Neural-network predictions.

| compound | symmetry | system | method | remark | result |
|---|---|---|---|---|---|
| LaPd3F12 | Cc | (11-1) surface, from the bulk band edges | ML-r2SCAN | - | ionisation energy 7.9 eV |
| gallium-germanium-tellurium-selenium glass (9 at.% Ga, 17 at.% Ge, 32 at.% Te and 42 at.% Se) | - | - | ML-r2SCAN+rVV10 | a learned potential made the glass | formation energy per atom -0.2 eV/atom |
| cubic YPtSb(110) on top of cubic CaTe(100) | - | - | ML-r2SCAN+rVV10 | this method failed a lab check | interfacial work of separation 0.9 J m-2 |
| Ba2CaAl2S6 | C2/m | - | ML-HSE06 | - | predicted band gap 3.4 eV |
| Ba2CuMgHf2SeF | P4/nmm | - | ML-HSE06+D3 | - | formation enthalpy -1.2 eV/atom |
| ScBi2O4Br | P-1 | at 300 K | ML-r2SCAN | - | monoisotopic lattice thermal conductivity 4 W/(m·K) |
| La2Ti15Be3Ni3Sb10 | Cmmm | - | ML-r2SCAN, quasi-harmonic to first order | - | r2SCAN-calculated average linear thermal expansivity at T = 300 K 10 ppm/°C |
| TaMnO5 | P1 | - | ML-r2SCAN | - | CBM effective mass 4 m_0 |